crystal & space group & case & functional & result \\
\hline
La3Pt2As3 (010) surface & Cmcm & - & ML-RPBE & ΔE_O (RPBE) -0.72 eV \\
lanthanum digermanide (001) surface & I41/amd & - & ML-RPBE & ΔE_H (RPBE) 0.10 eV \\
Mg2Zr3InRh12 (11-21) surface & P-62m & - & ML-RPBE & ΔE_H (RPBE) -0.72 eV \\
CoNi47Ge16 (100) surface & I4/mmm & - & an ML model of the study of adsorption in HSE06 (starting from r2SCAN's structures) & energy of adsorption of NH3 from the Heyd–Scuseria–Ernzerhof (HSE06) functional -1.07 eV \\
WRh2Pt2 (010) surface & C2/m & - & ML-r²SCAN & NH3 adsorption energy (r2SCAN) -1.26 eV \\
Zr4Au4C3 & P4/mmm & (001) surface & ML-BEEF-vdW, on RPBE's structures & ΔE_ads of O* (DFT, BEEF-vdW) 1.51 eV \\
YbLi2Bi2 (10-13) surface & P-3m1 & - & ML-r²SCAN & H2O adsorption energy (r2SCAN) -0.81 eV \\
Ni6MnI (0001) surface & R-3m & - & ML-r²SCAN & H adsorption energy (r2SCAN) -0.19 eV \\
Ho2Th2Cu3Ni2Au (201) surface & P4/mbm & - & ML-r²SCAN & O adsorption energy (r2SCAN) -2.88 eV \\
Ba2OF2 (110) surface & C2/m & - & an ML model of the study of adsorption in HSE06+D4 (starting from r2SCAN+rVV10's structures) & HSE06-D4 adsorption energy of CO -0.59 eV \\
Ti3NbIr2 & Cmmm & (120) surface & an ML model of the study of adsorption in HSE06+D4 (starting from r2SCAN's structures) & energy of adsorption of hydrogen from D4-corrected HSE06 -1.27 eV \\
Ti21Nb3In14Fe5 (0001) surface & P-3m1 & - & ML-RPBE & ΔE_H (RPBE) -0.83 eV \\
Ta3Al (112) surface & I4/mmm & - & an ML model of the study of adsorption in HSE06+D4 (starting from r2SCAN+rVV10's structures) & energy of adsorption of sulfur from D4-corrected HSE06 -3.44 eV \\
Hf2Sb3Se & Cm & (021) surface & an ML model of the study of adsorption in HSE06+D4 (starting from r2SCAN's structures) & energy of adsorption of chlorine from D4-corrected HSE06 -1.67 eV \\
Ir7Zn (110) surface & Fm-3m & - & ML-RPBE & ΔE_O (RPBE) 0.44 eV \\
ZrWB2 & Amm2 & (111) surface & ML-RPBE & ΔE_OH* (RPBE) -1.28 eV \\